Estimates, from a fitted model

Columns: ML-estimated band gap [eV]; ML-estimated θ_D [kelvins]; ML-estimated average volume per atom [Å³ per atom]; ML-estimated thermal expansion coefficient α [10⁻⁶/K]; ML-estimated Young's modulus [GPa]
Mg0.9Cd0.1Cl2 6.8 269 22.6 23.9 33
ZnSi2Ag4S7 2.8 242 20.7 8.9 51
B26H16O0.1S1.9 3.8 460 9.68 23.8 35
Mg0.64Ca0.36O 7.1 766 11.01 11.6 240
P0.14Sb1.86S3 1.8 206 24.5 19.5 36
AgGeNaS4Sr 2.5 248 22.9 16.1 47
CsMg0.5W1.5O6 (Fd-3m) 4.0 286 15.99 12.9 90
Cd0.26Cu2Zn0.74SnS4 1.5 296 20.3 9.4 74
KCa2Nb2.96Mo0.04O10 3.5 455 13.82 10.4 140
Li2Tm2SiO6 6.7 486 11.12 10.4 170
K0.1Li0.9Bi3PbS6 0.9 196 24.6 17.6 55
NdAgS2 2.2 249 22.3 14.1 70
RbNbS0.15Se1.85O7 4.0 285 16.16 20.9 56
LaTlTe3 0.60 153 34.1 17.7 43
AgCo4InSe8 0.31 247 19.32 11.9 80
Li2SiFe2O6 2.6 607 10.26 9.4 150
Rb3In2Br9 3.4 126 34.6 33.1 17
BaCr4NiS8 (F-43m, #216) 0.77 332 18.26 11.5 100
Ag4Sn7PdSe18 0.9 170 25.1 14.2 38
Co2.37Al0.63O4 2.0 578 9.28 9.3 220
Tl2Si2WO8 3.5 274 15.59 12.0 68
BaNb2V2O11 (Cm, #8) 2.1 379 14.95 5.9 90
Mo0.26W0.74O0.7Se1.3 1.4 248 17.72 7.5 100
HZnN 3.1 400 11.40 9.8 80